About these data: all values are estimated by a machine-learned model of the named method and are neither calculated nor measured. Some random noise has been added.

The estimated HSE06 number for the pair binding strength (energy by which the neutral pair lies below its separate neutral constituents) of a complex of a single Zn interstitial and Pt substituting for Si at nearest-neighbour separation in Si is 1.6 eV.
Our estimated HSE06 estimate of the neutral-pair binding energy (positive when the pair is more stable than its separate neutral parts) for H substituting for C in the first coordination shell of an extra Cu atom between lattice sites in diamond is 10.2 eV.
This section concerns Pb(001)/NiSi(111) (MnP structure) with 9.7 atoms/nm² of C between film and substrate (remark: this method has passed no lab check, and failed one on pairs that react), whose work of separation (relaxed separated slabs minus the joined interface, per unit area, with the impurity on its preferred side) in estimated r2SCAN+rVV10 is 1.0 J/m².
Here the defect-pair binding energy for a defect pair in SiGe, ordered as zinc blende (the real alloy is random) with the H_i defect next to substitutional Ru on the Ge site (remark: all defects neutral) is given by estimated HSE06 as 2.2 eV.
The incremental interstitial binding energy for the defect in silicon made by adding a single S interstitial to a vacancy decorated with four B on adjacent substitutional sites (remark: all defects neutral), according to estimated HSE06, is 5.2 eV.
In this work, the relaxed adhesion energy (work per area to split the interface, minimized over which surface keeps the impurity) for the Li(110)-on-wurtzite-type ZnO(10-10) interface carrying H at 0.42 monolayer coverage (remark: not checked against measurements) at the estimated r2SCAN level is 1.5 J/m².
Estimated r2SCAN | the S_Ge substitutional defect at the interface of Ge(001) with an overlayer of Cd (remark: an idealized interface) | best-site segregation energy (interface minus semiconductor interior) | about -2.1 eV
With the estimated r2SCAN+rVV10 functional, the work of separation (relaxed separated slabs minus the joined interface, per unit area, with the impurity on its preferred side) for Au(111) on MoN-ended δ-MoN-type MoN(11-20) with O at 0.88 monolayer coverage trapped beneath the film (remark: this method has passed no lab check, and failed one on pairs that react) works out to 0.5 J/m2.
Result for an overlayer of TiN(001) on N-ended ε-Fe2N-type Ta2N(-12-11) with 0.29 ML of S at the buried interface (remark: this method has passed no lab check, and failed one on pairs that react), estimated r2SCAN+rVV10 level, relaxed separation work (lower of the values for leaving the impurity on the film or on the substrate): 1.1 J/m².
Estimated HSE06 binding energy (separated minus paired, all defects neutral) for the H_i defect paired with Si substituting for O at nearest-neighbour distance in polar orthorhombic HfO2: 2.6 eV.
Density functional theory with estimated HSE06 puts the pairwise binding energy for rock-salt MgO containing Sn at a site normally held by Mg and substitutional Sn on the Mg site as nearest neighbours (remark: all defects neutral) at 1.6 eV.
[estimated r2SCAN] The minimum segregation energy (interface minus semiconductor interior, at the most favourable site) for an extra Hf atom between lattice sites sitting between the Sc3In (relaxed from COD 2310365) film and the Si(110) surface (remark: an idealized interface) is -1.7 eV.
For the interfacial dopant segregation energy of the amorphous SiO2/Si(001) heterointerface hosting the S_i defect (remark: an idealized interface; a learned potential made the glass), estimated r2SCAN yields -2.7 eV.
For an interstitial Au atom placed at the NiSi2-on-Ge(001) interface (remark: an idealized interface), the segregation energy (final minus initial energy as the dopant leaves the semiconductor interior for the best interface site) expected from estimated r2SCAN is -2.45 eV.
For the pairwise binding energy for the Y_Ce substitutional defect and the Co_Ce substitutional defect in adjacent positions in the CeO2 lattice (remark: all defects neutral), the estimated HSE06 value is about 0.4 eV.
